Rough figures, taken from calculations and perturbed at random

approximate HSE06 hybrid DFT run on α-aluminum oxide (space group No. 167), C substituting for O complexed with Cl substituting for O (remark: the host may rearrange around C_O–Cl_O(+3)) finished: binding energy Eb (> 0 is attractive) for (C(O)-Cl(O))^3+ formed from C(O)^2+ + Cl(O)^+ = 0.14 eV
approximate HSE06 hybrid DFT run on zinc-blende cadmium telluride, Ag substituting for Cd complexed with a missing Te atom finished: binding energy Eb (> 0 is attractive) for (Ag(Cd)-V(Te))^+ formed from Ag(Cd)^- + V(Te)^2+ = 0.93 eV
approximate HSE06 hybrid DFT run on zinc-blende GaAs (space group F-43m), Si on Ga's site next to a vacancy of Ga (remark: v_Ga can rearrange into a lower defect) finished: binding energy Eb (> 0 is attractive) for (Si(Ga)-V(Ga))^- formed from Si(Ga)^+ + V(Ga)^2- = 0.47 eV
approximate r2SCAN meta-GGA run on hafnia (HfO2) (space group No. 14), Hf-vacancy-assisted migration of Hf-site Nb, monoclinic, 3- charge state finished: migration barrier along [0 0 1] = 3.06 eV
approximate HSE06 hybrid DFT run on bixbyite indium(III) oxide, Ge substituting for In complexed with Hf substituting for In finished: binding energy Eb (> 0 is attractive) for neutral defects = -0.44 eV
approximate HSE06 hybrid DFT run on monoclinic zirconium dioxide (space group No. 14), La substituting for Zr complexed with N substituting for O finished: (2−/0) level relative to the valence band maximum = 2.22 eV
approximate HSE06 hybrid DFT run on ordered Hf0.5Zr0.5O2 (space group No. 7), Al substituting for Hf complexed with La substituting for Hf, ordered alloy (remark: the host may rearrange around Al_Hf–La_Hf(+1); the host may rearrange around Al_Hf–La_Hf(0)) finished: (0/+) level relative to the valence band maximum = 0.13 eV
approximate HSE06 hybrid DFT run on diamond cubic Si (space group Fd-3m), Pt on Si's site next to interstitial Si (remark: Pt_Si–Si_i(+1) has rearranged away from the named sites; Pt_Si–Si_i(0) has rearranged away from the named sites) finished: (0/+) level relative to the valence band maximum = 0.02 eV
approximate HSE06 hybrid DFT run on Si2N2O (space group Cmc21), N on O's site next to N on O's site finished: binding energy Eb (> 0 is attractive) for Fermi energy at the valence band edge = 2.26 eV
approximate r2SCAN meta-GGA run on tungsten disulphide (WS2) (space group No. 194), S-vacancy-assisted migration of S-site Cl, bulk 2H, 1+ charge state (remark: At the highest saddle the closed shell isn't the lowest electronic state) finished: migration energy barrier E_mig (for transport at least along [1 0 0]) = 3.44 eV
approximate r2SCAN meta-GGA run on copper(I) oxide (Cu2O) (space group No. 224), diffusion of interstitial Al, cuprite, 3+ charge state (remark: r2SCAN's barrier changed by +0.39 eV from the smaller supercell to the larger, so it may not be converged in the cell's size; The lowest form's or the saddle's largest moves, in the smaller cell and then in HSE06, add up to over 0.8 Å, so HSE06's value is less sure) finished: ΔEm for 3D migration = 1.65 eV
approximate HSE06 hybrid DFT run on B3 aluminum arsenide, Si substituting for Al complexed with a missing As atom (remark: Si_Al–v_As can rearrange into a lower defect) finished: binding energy Eb (> 0 is attractive) for neutral defects = 1.23 eV
approximate HSE06 hybrid DFT run on α-gallium(III) nitride, Cd substituting for Ga complexed with Fe substituting for Ga finished: (0/+) level relative to the valence band maximum = -0.05 eV
approximate HSE06 hybrid DFT run on rutile titania (space group No. 136), F substituting for O complexed with Mg substituting for Ti (remark: sensitive to the host's soft mode) finished: binding energy Eb (> 0 is attractive) for neutral defects = 3 eV
approximate HSE06 hybrid DFT run on zinc-blende Si0.5Ge0.5, Ga substituting for Si complexed with Sb substituting for Si, ordered alloy finished: binding energy Eb (> 0 is attractive) for neutral defects = 1.17 eV
approximate HSE06 hybrid DFT run on molybdenite (molybdenum disulphide) (space group No. 194), F substituting for S complexed with Nb substituting for Mo finished: binding energy Eb (> 0 is attractive) for (F(S)-Nb(Mo))^0 formed from F(S)^+ + Nb(Mo)^- = 0.63 eV